Machine-learning estimates, not calculations

When La on Hf's site next to Lu on Hf's site in HfO2 (Pca21) is calculated with surrogate HSE06 (remark: shallow levels aren't counted), the thermodynamic 0/-2 level above the valence band is 1.09 eV. We ran ML-predicted HSE06 on C on O's site next to Sc on Si's site in low quartz (SiO2) (remark: shallow levels aren't counted) and found that its transition level above valence band (-2/-3) is 6.14 eV. We ran ML-estimated HSE06 on a complex of substitutional Nb on the Ga site and the Li_i defect at nearest-neighbour separation in wurtzite GaN (remark: shallow levels aren't counted) and found that its energy of the +2/+1 transition above the valence band top is 2.13 eV. We ran ML-predicted HSE06 on In substituting for C next to Mg on the Si site in 4H-SiC (P63mc) (remark: shallow levels aren't counted) and found that its ε(+2/+1) referenced to the valence band edge is 0.28 eV. When a nearest-neighbor pair of a Sr_Al substitution and a Sr_Al substitution in wurtzite AlN (P63mc) is calculated with ML-HSE06 (remark: shallow levels aren't counted), the transition level above valence band (+1/0) is 0.9 eV. We ran ML-HSE06 on C at an interstitial site paired with substitutional Nb on the Zr site at nearest-neighbour distance in monoclinic ZrO2 (P21/c) (remark: shallow levels aren't counted) and found that its transition level above valence band (-2/-3) is 4.96 eV. When one Na atom in place of a host Zr atom in the first coordination shell of an interstitial Fe atom in Hf0.5Zr0.5O2 in hafnia's polar orthorhombic form, with Hf and Zr in alternate (001) planes is calculated with estimated HSE06 (remark: shallow levels aren't counted), the energy of the -2/-3 transition above the valence band top is 4.31 eV. We ran ML-estimated HSE06 on the 1NN complex of interstitial Mn with Ti occupying one Al site in α-Al2O3 (remark: shallow levels aren't counted) and found that its energy of the 0/-1 transition above the valence band top is 6.28 eV.